ZnPtSeO$_{6}$(30$\bar{3}$1) (space group P$\bar{3}$1c, trigonal), from the bulk band edges
functional: ML-DFT-r2SCAN
ionization energy: 7.6 eV

La2CoErO6 (space group R-3), (10-11) surface, from the bulk band edges
functional: ML-DFT-HSE06
remark: 4f levels left out
ionization energy: 4.8 eV

Nb2O5 (space group I-4), (100) surface, from the bulk band edges
functional: ML-DFT-HSE06
ionization energy: 8.4 eV

LiSbO3 (space group Pnna), (001) surface, from the bulk band edges
functional: ML-r2SCAN+U
ionization energy: 8.2 eV

GeSiTe$_{3}$(001) (space group P$\bar{1}$, triclinic), from the bulk band edges
functional: ML-DFT-HSE06
ionization energy: 5.5 eV

CaTiSO$_{6}$(0001) (space group P312, trigonal), from the bulk band edges
functional: ML-DFT-HSE06
ionization energy: 5.9 eV

Be$_{2}$TiO$_{4}$(110) (space group Imma, orthorhombic), from the bulk band edges
functional: ML-DFT-HSE06
ionization energy: 7.8 eV

RbHB$_{2}$P$_{2}$O$_{9}$(11$\bar{3}$) (space group P2$_{1}$/c, monoclinic), from the bulk band edges
functional: ML-DFT-HSE06
ionization energy: 8.9 eV

Al$_{5}$MoO$_{9}$(11$\bar{2}$0) (space group P$\bar{3}$, trigonal), from the bulk band edges
functional: ML-DFT-HSE06
ionization energy: 6.1 eV

HfO3 (space group Cmcm), (110) surface, from the bulk band edges
functional: ML-r2SCAN+rVV10
ionization energy: 6.3 eV

RaTiO3 (space group Amm2), (100) surface, from the bulk band edges
functional: ML-DFT-HSE06
ionization energy: 5.3 eV

BaHfF$_{6}$(11$\bar{2}$0) (space group R$\bar{3}$, rhombohedral), from the bulk band edges
functional: ML-DFT-r2SCAN
ionization energy: 9.8 eV

B$_{3}$In$_{5}$S$_{12}$(010) (space group C2/m, monoclinic), from the bulk band edges
functional: ML-DFT-HSE06
ionization energy: 6.8 eV

tetragonal NaBiF4 (space group I41/amd), (112) surface plane, from the bulk band edges
functional: ML-DFT-HSE06
ionization energy: 8.4 eV

Tb$_{3}$CuSnS$_{7}$(0001) (space group P6$_{3}$, hexagonal), from the bulk band edges
functional: ML-DFT-HSE06
remark: 4f levels left out
ionization energy: 6.0 eV

La$_{3}$NbO$_{7}$(121) (space group Pnma, orthorhombic), from the bulk band edges
functional: ML-r2SCAN+U
ionization energy: 6.0 eV

Sr$_{3}$SiO$_{5}$(100) (space group P4/ncc, tetragonal), from the bulk band edges
functional: ML-DFT-r2SCAN
ionization energy: 3.4 eV

BaAgPoF (space group P4/nmm), (100) surface, from the bulk band edges
functional: ML-DFT-HSE06
ionization energy: 3.9 eV

MnS (space group P63/mmc), (10-10) surface, from the bulk band edges
functional: ML-r2SCAN+rVV10
ionization energy: 5.8 eV

K$_{2}$Be(NH$_{2}$)$_{4}$(001) (space group P$\bar{1}$, triclinic), from the bulk band edges
functional: ML-DFT-r2SCAN
ionization energy: 4.0 eV

AsSbSe$_{3}$(102) (space group Pnma, orthorhombic), from the bulk band edges
functional: ML-DFT-HSE06
ionization energy: 5.4 eV

Na2ZnV2O7 (space group P-421m), (001) surface, from the bulk band edges
functional: ML-DFT-HSE06
ionization energy: 6.3 eV

BaSnTeO$_{6}$(11$\bar{2}$2) (space group P312, trigonal), from the bulk band edges
functional: ML-DFT-r2SCAN
ionization energy: 7.4 eV

Ba3VS5 (space group I4/mcm), (110) surface, from the bulk band edges
functional: ML-DFT-HSE06
ionization energy: 4.5 eV

LiLuTi2O6 (space group Pmc21), (011) surface, from the bulk band edges
functional: ML-DFT-r2SCAN
ionization energy: 6.9 eV

Y2Si2O7 (space group C2/m), (110) surface, from the bulk band edges
functional: ML-DFT-r2SCAN
ionization energy: 7.0 eV

NaSr2NH2 (space group Pnma), (001) surface, from the bulk band edges
functional: ML-DFT-r2SCAN
ionization energy: 3.3 eV

LaCoN$_{2}$(01$\bar{1}$2) (space group P3$_{1}$21, trigonal), from the bulk band edges
functional: ML-DFT-r2SCAN
ionization energy: 3.9 eV

Mg2VO3 (space group P-3m1), (10-10) surface, from the bulk band edges
functional: ML-DFT-HSE06
ionization energy: 4.7 eV

Eu2SiO3Cl2 (space group I4/m), (001) surface, from the bulk band edges
functional: ML-DFT-r2SCAN
ionization energy: 3.4 eV

Mg2Si5O12 (space group I222), (110) surface, from the bulk band edges
functional: ML-DFT-HSE06
ionization energy: 9.1 eV

AgHgPO$_{4}$(100) (space group Cmcm, orthorhombic), from the bulk band edges
functional: ML-DFT-r2SCAN
ionization energy: 6.5 eV